A fitted model's guesses for real and hypothetical materials:

## VTcN4H4 (Pbcm)
ML-r²SCAN+rVV10, quasi-harmonic to first order results
mean linear thermal expansion at 300 K by r2SCAN: 10.0 10⁻⁶/K

## YAl4N5 (I4/m)
ML-r²SCAN, quasi-harmonic to first order results
mean linear thermal expansion at 300 K by r2SCAN: 8.6 10⁻⁶/K

## LaYFe2Si2 (R3m)
ML-r²SCAN, quasi-harmonic to first order results
mean linear thermal expansion at 300 K by r2SCAN: 9.2 10⁻⁶/K

## ZnBeSi2O6 (P1)
ML-r²SCAN, quasi-harmonic to first order results
mean linear thermal expansion at 300 K by r2SCAN: 4.2 10⁻⁶/K

## Sr3Sc4Bi4 (Immm)
ML-r²SCAN, quasi-harmonic to first order results
mean linear thermal expansion at 300 K by r2SCAN: 15.1 10⁻⁶/K

## SrMgSn6 (Amm2)
ML-r²SCAN, quasi-harmonic to first order results
mean linear thermal expansion at 300 K by r2SCAN: 21.3 10⁻⁶/K

## La4Y2Sn3B3 (P6_3/mmc)
ML-r²SCAN results
mean linear thermal expansion at 300 K: 10.5 ppm/K

## V4GaB3 (P-3m1)
ML-r²SCAN results
mean linear thermal expansion at 300 K: 6.9 ppm/K

## Ba5Ge9N14 (Pnc2)
ML-r²SCAN results
mean linear thermal expansion at 300 K: 6.9 ppm/K

## Ni3Ge2Pb2W3O19 (I23)
ML-r²SCAN, quasi-harmonic to first order results
mean linear thermal expansion at 300 K by r2SCAN: 8.2 10⁻⁶/K

## La6Ir3Pt (R3)
ML-r²SCAN, quasi-harmonic to first order results
mean linear thermal expansion at 300 K by r2SCAN: 9.2 10⁻⁶/K

## RbCuWS4 (P2_1/m)
ML-r²SCAN+rVV10 results
mean linear thermal expansion at 300 K: 24.1 ppm/K